ML-r2SCAN with HSE06 band edges gives a Cr atom occupying an Al lattice site in La3ZnAlS7 (space group P63) (in the growth limit that most favours this defect) (remark: further charges may be stable) an E_f(q = -1, EF = E_VBM) of 2.46 eV.